Please note that all values here are machine-learned estimates of the indicated method's results, not actual calculations or measurements. Some random noise has been added.

For reference, the surrogate DFT-HSE06 binding energy E_b (neutral defects, > 0 is attractive) for Si-site Na adjacent to Si-site Sr in zinc-blende Si0.5Ge0.5 (alloy in an ordered configuration) is about 2.0 eV.
According to surrogate DFT-HSE06, the pair binding strength (energy by which the neutral pair lies below its separate neutral constituents) for an extra Nb atom on the monolayer and the W adatom side by side in 1L tungsten diselenide equals 0.5 eV.
The interface segregation energy that surrogate DFT-r2SCAN assigns to substitutional C at the junction of Ta3Au (relaxed from COD 1510309) and silicon(110) (remark: an idealized interface) is -1.7 eV.
The surrogate DFT-HSE06 binding energy (energy released on pairing) for neutral defects for vanadium on La's site next to interstitial Ag in rhombohedral LaAlO3 (R-3c) is 4.27 eV.
Surrogate DFT-r2SCAN bulk-to-interface transfer energy (dopant energy at the best interface site minus that in the semiconductor) for a single Na interstitial in the interfacial region of lanthanum monoselenide (relaxed from COD 1539378)/silicon(111) (remark: an idealized interface): -3.0 eV.
Based on surrogate DFT-r2SCAN, the work of adhesion (energy per area to part the interface into relaxed surfaces, leaving the impurity where the energy is lower) for bismuth(0001) on yttrium orthovanadate (100) with B impurities at 4.5e14 cm⁻² between them (remark: not checked against measurements) is estimated at 0.1 J/m².
